ML-r2SCAN+rVV10 with HSE06 band edges predicts that cubic PbSe(111) covered by hexagonal Nb$_{4}$AlC$_{3}$(0001) (remark: this method failed a lab check) has an electron barrier of -0.44 eV. ML-r2SCAN predicts that NbAu2 on AlN(000-1) has an interface energy of 2.00 J/m². ML-r2SCAN predicts that HfCo(111) (Pm$\bar{3}$m) has a work function of 3.51 eV. ML-r2SCAN+rVV10 predicts that a-Zr$_{26.4}$Mg$_{12.3}$Ta$_{5.3}$O$_{11.2}$N$_{44.8}$ (remark: a learned potential made the glass) has a Young's modulus of 147 GPa. ML-r2SCAN+rVV10 gives 1L-α-In$_{2}$Se$_{3}$ (tetrahedral In down) on a Re(10$\bar{1}$0) electrode a unrelaxed work of separation of 4.63 J/m². ML-r2SCAN+rVV10 gives a-Hf$_{27.6}$Ba$_{6.8}$Sc$_{1.4}$O$_{64.2}$ (remark: a learned potential made the glass) a density of 8.22 g/cm³. ML-r2SCAN predicts that CaSi6Fe4 (P-6m2) has a predicted band gap of 0.00 eV. ML-r2SCAN+rVV10 predicts that ReCd$_{11}$As$_{24}$(011) (P2) has a work function of 4.64 eV.